| formula | method | Wad (unrelaxed) [J/m2] |
|---|---|---|
| NbSe2–single-layer ZrS2 interface | ML-r2SCAN+rVV10 | 0.25 |
| monolayer InSe on Ag(100) | ML-r2SCAN+rVV10 | 0.60 |
| monolayer InSe on Rh(100) | ML-r2SCAN+rVV10 | 1.89 |
| monolayer MoSe2 on ZrN(100) | ML-r2SCAN+rVV10 | 1.13 |
| Pd(110)–single-layer PdSe2 interface | ML-r2SCAN+rVV10 | 1.90 |
| Cu3Au(111)–single-layer ZrNCl interface | ML-r2SCAN+rVV10 | 0.35 |
| NiAl(110)–single-layer MoTe2 interface | ML-r2SCAN+rVV10 | 0.78 |
| NbC(100)–single-layer GeS interface | ML-r2SCAN+rVV10 | 0.83 |
| monolayer HfSe2 on TiN(100) | ML-r2SCAN+rVV10 | 0.90 |
| monolayer SnO on PdBi2 | ML-r2SCAN+rVV10 | 0.25 |
| Cu3Au(111)–single-layer h-BN interface | ML-r2SCAN+rVV10 | 0.41 |
| In(101)–single-layer phosphorene interface | ML-r2SCAN+rVV10 | 0.51 |
| NiAl(110)–single-layer Bi2Te3 interface | ML-r2SCAN+rVV10 | 1.00 |
| monolayer PtSe2 on NiTe2 | ML-r2SCAN+rVV10 | 0.32 |
| NiTe2–single-layer MoS2 interface | ML-r2SCAN+rVV10 | 0.30 |
| monolayer SnS2 on Ti(10-10) | ML-r2SCAN+rVV10 | 8.89 |